Rough figures, taken from calculations and perturbed at random

Task: estimate the approximate HSE06 result for Sc on the Al site paired with a missing Al atom in wurtzite AlN (remark: Sc_Al–v_Al can rearrange into a lower defect; v_Al can rearrange into a lower defect).
Answer: pair binding energy at total charge -2 0.42 eV

Task: estimate the approximate HSE06 result for the nearest-neighbour configuration of Ti substituting for Hf and C occupying one O site in HfO2 [Pca21].
Answer: ε(-3/-4) measured down from the conduction band edge -0.06 eV

Q: What does approximate HSE06 give for the C_Al-Zr_Al complex in alpha-Al2O3 [R-3c] (remark: C_Al–Zr_Al(0) has rearranged away from the named sites)?
A: The transition level above valence band (+2/0) is 3.85 eV.

Task: estimate the approximate r2SCAN result for interstitial Sn atoms carrying total charge +2 in 3C-SiC (remark: The final single points moved r2SCAN's barrier by +0.29 eV, so it depends on the k-points, or on which electronic state a run finds; In r2SCAN another form that isn't compact lies up to 0.3 eV below the one that the barrier counts from; At the lowest form or the saddle a carrier is only weakly bound, and spreads over much of the supercell; At the highest saddle the closed shell isn't the lowest electronic state).
Answer: migration barrier (in all three dimensions) 4.05 eV